Estimates, from a fitted model

For each compound: ML-estimated enthalpy of formation ΔH_f [eV/atom]; ML-estimated modulus of compression [GPa]; ML-estimated Young's modulus [GPa]; ML-estimated thermal expansion coefficient α [×10⁻⁶ K⁻¹]; ML-estimated shear modulus [GPa]
Ca4Co2O7 = -2.51, 135, 143, 12, 54
SrSnF6 = -3.28, 23.4, 38.8, 15, 16
BClO = -1.89, 10.4, 19.6, 27, 8
H8I6N2Ti = -0.55, 11.2, 15.1, 28, 6.0
FeGa2 = -0.16, 125, 160, 18, 63
Ag2FeTiSe4 = -0.56, 45.9, 37.7, 9, 14
WSiO4 = -2.48, 170, 239, 5.2, 90
SmRh5 = -0.26, 175, 206, 9, 78
TlHoF4 = -3.46, 57, 62, 20, 23
Mo3O10Rb2 = -2.09, 23.6, 30.3, 30, 12
Sr3Y4O9 = -3.60, 114, 153, 10, 59
K3TeH3O5 (P21/c) = -1.47, 22.3, 30.8, 29, 12
NaMg3ZnN3 = -0.68, 93, 142, 13, 57
Ba2YZn3O7 = -2.63, 108, 132, 11, 50
BaFe12S19 = -0.67, 58, 89, 14, 35
Na4Mg3NbN5 = -0.77, 79, 120, 16, 48
WTe3 (Pmmn) = -0.02, 26.4, 39.8, 12, 16
GePd2 = -0.55, 158, 120, 17, 43
Tl4CO4 = -1.00, 24.2, 22.5, 25, 9
Hf7Cu10 (Aea2) = -0.15, 127, 137, 11, 50
Gd2Ga = -0.54, 52, 74, 13, 30
LaCd2 = -0.37, 47.6, 57, 16, 22
Nd2Te3PtS2 = -1.32, 65, 69, 14, 27
Nd0.4Y0.6O0.94 = -3.09, 123, 173, 12, 69